crystal & symmetry & system & functional & remark & result \\
\hline
O$_{15}$H$_{15}$BrN$_4$ & #11 & - & ML-r2SCAN+rVV10 & - & effective mass (holes) 28.9 mₑ \\
Ni$_2$Ga$_2$Sc$_6$BaO$_{15}$ & #36 & - & ML-r2SCAN+U+rVV10 and HSE06 & - & static k value 15.4 \\
BiAlTi$_6$ & #187 & (10$\bar{1}$0) surface & ML-RPBE & - & RPBE-calculated hydrogen adsorption energy ΔE_H* -1.00 eV \\
Np$_2$NiK$_3$O$_9$ & #2 & (101) surface, from the bulk band edges & ML-DFT-HSE06 & - & ionization energy 5.70 eV \\
Al$_6$Nb$_6$Si$_{15}$B$_{41}$C$_9$ & #13 & - & ML-DFT-r2SCAN & - & modulus of rigidity (G) 178 GPa \\
ReMgN$_3$ & #15 & V$_\text{N}$[0] center, nitrogen chemical potential at its upper limit & ML-DFT-r2SCAN & - & formation energy E$_f$ 1.95 eV \\
BN(0001) (P6$_3$/mmc)/K$_2$Te(110) (Fm$\bar{3}$m) junction & - & - & ML-r2SCAN+rVV10 & this method failed a lab check & work of separation per unit area 0.23 J m⁻² \\
LiKP$_2$O$_6$ & #14 & - & ML-DFT-r2SCAN & - & high-frequency dielectric constant ε$_∞$ 2.26 \\
ReCa$_2$Na$_3$O$_6$ & #12 & - & ML-DFT-r2SCAN & - & predicted bandgap 0.33 eV \\
1L PbI$_2$ in contact with TiC(100) & - & - & ML-r2SCAN+rVV10 & - & work of separation without relaxation 0.28 J m⁻² \\
ZrO2 & Pca21 & Lu on Zr's site & an ML model of the study of a defect (r2SCAN, against HSE06's band edges) & further charges may be stable & ΔH$_f$ of the defect at E$_F$ = E$_{VBM}$ + E$_g$/2 in its most favorable growth limit -0.21 eV \\
Pd$_{12}$MnFe$_3$ & #123 & - & ML-DFT-r2SCAN & - & predicted bandgap 0.00 eV \\
fcc Ru & - & Al in dilute solid solution & ML-DFT-r2SCAN & - & solution energy relative to the elemental solute -0.97 eV \\
CdCl$_2$ & #225 & - & ML-DFT-r2SCAN & - & effective mass (holes) 1.87 mₑ \\
InGaSb$_2$(112) (P$\bar{4}$m2) [zincblende (110)] with a NaF(100) (Fm$\bar{3}$m) overlayer & - & - & ML-r2SCAN+rVV10 with HSE06 band edges & - & valence band step from InGaSb$_2$ to NaF -5.21 eV \\
1L MoTe$_2$ in contact with Ti(11$\bar{2}$0) & - & - & ML-r2SCAN+rVV10 & - & work of separation without relaxation 2.40 J m⁻² \\
Mg3Sb on amorphous HfO2 with 7 O/nm² between them & - & - & ML-DFT-r2SCAN & a learned potential made the glass; this method failed a lab check & eWF 3.50 eV \\
amorphous As8Se9S83 & - & - & ML-r2SCAN+D3 & a learned potential made the glass & formation energy per atom (ΔE$_f$) 0.02 eV/atom \\
film of Ni(111) on WO$_3$(001) & - & - & ML-r2SCAN+rVV10 & this method failed a lab check & interface separation energy 0.96 J m⁻² \\
Sn$_8$Pa$_3$Pu$_6$Li$_{11}$Se$_{28}$ & #12 & - & ML-PBEsol+SOC & - & electron-phonon resistivity at 300 K 163 uOhm cm \\
RhPd$_2$Co$_3$Al$_9$Mg$_3$ & #166 & V$_\text{Rh}$[0] center, rhodium chemical potential at its upper limit & ML-DFT-r2SCAN & - & formation energy E$_f$ 3.22 eV \\
1L ZrS$_3$ in contact with Pt(111) & - & - & ML-r2SCAN+rVV10 & - & work of separation without relaxation 1.41 J m⁻² \\
Zr7NbV16 & P21/m & (010) surface & ML-DFT-r2SCAN & - & surface energy γ 2.06 J m⁻² \\
Fm-3m NdS(100) on R3m Sb2TeSe2(0001) & - & - & ML-r2SCAN+rVV10 with HSE06 band edges & this method failed a lab check; 4f levels left out & barrier height Φ$_{Bn}$ -0.38 eV \\